| compound | symmetry | case | functional | total energy change on exchanging the positions of two nearby atoms [eV] |
|---|---|---|---|---|
| BaNi(SeO3)2 | Pnma, No. 62 | Ni and Ba on each other's sites, charge: 0 | ML-r²SCAN | 3.2 |
| Ba2CuS3 | Pnma, No. 62 | Ba and Cu on each other's sites, charge: 0 | ML-r²SCAN | 2.9 |
| HoZn4Ga4Hg3 | Pnma | Ho and Ga on each other's sites, charge: 0 | ML-r²SCAN | 1.5 |
| Mg4TeS3 | P-43m, No. 215 | Mg and Te on each other's sites, charge: 0 | ML-r2SCAN+rVV10 | 7.1 |
| K2Cu2HfTe4 | C2/m, No. 12 | Hf and Cu on each other's sites, charge: 0 | ML-r²SCAN | 2.3 |
| Sr2LaAlO5 | Ima2, No. 46 | Sr and La on each other's sites, charge: 0 | ML-r²SCAN | 0.8 |
| Pt2K3 | P-3m1, No. 164 | K and Pt on each other's sites, charge: 0 | ML-r²SCAN | 2.1 |
| Gd4VO4Se3 | P2/m | V and Se on each other's sites, charge: 0 | ML-r²SCAN | 6.5 |
| AgAlSe2 | I-42d | Ag and Al on each other's sites, charge: 0 | ML-r²SCAN | 1.8 |
| Sr2VN3 | Cmce, No. 64 | Sr and V on each other's sites, charge: 0 | ML-r²SCAN | 5.8 |
| ZrRuC2 | Cc | Ru and Zr on each other's sites, charge: 0 | ML-r²SCAN | 2.9 |
| Ga5Co3BiPd | I41/amd | Pd and Bi on each other's sites, charge: 0 | ML-r²SCAN | 1.5 |
| SeGaGe | Fddd, No. 70 | Ga and Ge on each other's sites, charge: 0 | ML-r²SCAN | 0.6 |
| Sn4Se7 | C2, No. 5 | Sn and Se on each other's sites, charge: 0 | ML-r²SCAN | 2.0 |
| KFeSe2 | C2/c, No. 15 | K and Fe on each other's sites, charge: 0 | ML-r²SCAN | 3.2 |
| In3AlP4 | P-43m | Al and In on each other's sites, charge: 0 | ML-r²SCAN | -0.1 |